# Surrogate-model predictions

[ML-r2SCAN with HSE06 band edges] Sr3WO6 (R-3, No. 148), native O interstitial (O(i)), under the most favorable growth conditions for the defect (remark: further charges may be stable): formation energy with the Fermi level at midgap = 1.81 eV
[ML-r2SCAN+rVV10 with HSE06 band edges] GeAsS (Pnna, No. 52), N at the S position (N(S)), under the most favorable growth conditions for the defect (remark: further charges may be stable): formation energy with the Fermi level at midgap = 2.54 eV
[ML-r2SCAN with HSE06 band edges] Be2Si2N3P (C2, No. 5), missing N atom (v(N)), under the most favorable growth conditions for the defect (remark: further charges may be stable): formation energy with the Fermi level at midgap = 1.69 eV
[an ML model of the study of a defect (r2SCAN, against HSE06's band edges)] HfSiO4 (P3121, No. 152), H in an interstitial position (H(i)) (remark: further charges may be stable): mid-gap defect formation energy in the most favourable chemical-potential limit = 1.42 eV
[an ML model of the study of a defect (r2SCAN, against HSE06's band edges)] LiSrYSe3 (Pnma), interstitial H (remark: further charges may be stable): mid-gap defect formation energy in the most favourable chemical-potential limit = 1.59 eV
[ML-r2SCAN+rVV10 with HSE06 band edges] MnCr2Se4 (Fd-3m, No. 227), missing Se atom (v(Se)), under the most favorable growth conditions for the defect (remark: further charges may be stable): formation energy with the Fermi level at midgap = 2.09 eV
[an ML model of the study of a defect (r2SCAN+rVV10, against HSE06's band edges)] TlLaGa4I8 (P-1, No. 2), Tl on the I site (Tl(I)) (remark: further charges may be stable): mid-gap defect formation energy in the most favourable chemical-potential limit = 1.85 eV
[an ML model of the study of a defect (r2SCAN, against HSE06's band edges, with one trapped carrier's self-interaction removed)] BiOCl (P4/nmm, No. 129), S at the Cl position (S(Cl)) (remark: further charges may be stable): mid-gap defect formation energy in the most favourable chemical-potential limit = 0.86 eV
[ML-r2SCAN with HSE06 band edges] YTiTaO6 (P21/c, No. 14), native O interstitial (O(i)), under the most favorable growth conditions for the defect (remark: further charges may be stable): formation energy with the Fermi level at midgap = 2.44 eV
[ML-r2SCAN+rVV10 with HSE06 band edges] BaAs2 (P21/c), C on As's site, in the growth that favours it most (remark: further charges may be stable): formation energy with the Fermi level at midgap = 2.99 eV
[ML-r2SCAN with HSE06 band edges] Mg2Zn3Hg3Te8 (P-43m, No. 215), missing Zn atom (v(Zn)), under the most favorable growth conditions for the defect (remark: further charges may be stable): formation energy with the Fermi level at midgap = 0.89 eV
[ML-r2SCAN with HSE06 band edges] Hf2N2Te (P42/mmc, No. 131), N on the Hf site (N(Hf)), under the most favorable growth conditions for the defect (remark: further charges may be stable): formation energy with the Fermi level at midgap = 5.71 eV
[ML-r2SCAN with HSE06 band edges] TlPbOF (P4/nmm), Mg on Pb's site, in the growth that favours it most (remark: further charges may be stable): formation energy with the Fermi level at midgap = 1.35 eV
[an ML model of the study of a defect (r2SCAN, against HSE06's band edges)] Ga2S3 (Cc, No. 9), P at the S position (P(S)) (remark: further charges may be stable): mid-gap defect formation energy in the most favourable chemical-potential limit = 0.74 eV
[an ML model of the study of a defect (r2SCAN, against HSE06's band edges)] Ag3TaTe2Se2 (Cmm2, No. 35), Ni in an interstitial position (Ni(i)) (remark: further charges may be stable): mid-gap defect formation energy in the most favourable chemical-potential limit = 1.71 eV
[ML-r2SCAN with HSE06 band edges] Ag2ZnSiO4 (Pc, No. 7), Fe at the Zn position (Fe(Zn)), under the most favorable growth conditions for the defect (remark: further charges may be stable): formation energy with the Fermi level at midgap = 0.02 eV
[ML-r2SCAN with HSE06 band edges] Ba3In2O6 (I4/mmm), N on O's site, in the growth that favours it most (remark: further charges may be stable): formation energy with the Fermi level at midgap = 2.54 eV
[ML-r2SCAN with HSE06 band edges] MnSi2GeC2N2 (P1, No. 1), C on the Si site (C(Si)), under the most favorable growth conditions for the defect (remark: further charges may be stable): formation energy with the Fermi level at midgap = 4.27 eV
[an ML model of the study of a defect (r2SCAN+rVV10, against HSE06's band edges, with one trapped carrier's self-interaction removed)] Sr3Al2As4 (C2/c), Se on As's site (remark: further charges may be stable): mid-gap defect formation energy in the most favourable chemical-potential limit = 0.88 eV
[ML-r2SCAN+rVV10 with HSE06 band edges] Ca3MgZn5Se8S (P-1, No. 2), Cu at the Mg position (Cu(Mg)), under the most favorable growth conditions for the defect (remark: further charges may be stable): formation energy with the Fermi level at midgap = 0.26 eV
[ML-r2SCAN with HSE06 band edges] LaOS (Cmce, No. 64), F at the O position (F(O)), under the most favorable growth conditions for the defect (remark: further charges may be stable): formation energy with the Fermi level at midgap = 0.98 eV
[ML-r2SCAN with HSE06 band edges] ZnSe (F-43m, No. 216), Li at the Zn position (Li(Zn)), under the most favorable growth conditions for the defect (remark: further charges may be stable): formation energy with the Fermi level at midgap = -0.07 eV
[ML-r2SCAN+rVV10 with HSE06 band edges] SbS2 (C2/m, No. 12), missing Sb atom (v(Sb)), under the most favorable growth conditions for the defect (remark: further charges may be stable): formation energy with the Fermi level at midgap = 0.70 eV
[ML-r2SCAN with HSE06 band edges] YSc2N3 (P-3m1, No. 164), Ho at the Y position (Ho(Y)), under the most favorable growth conditions for the defect (remark: further charges may be stable): formation energy with the Fermi level at midgap = -0.03 eV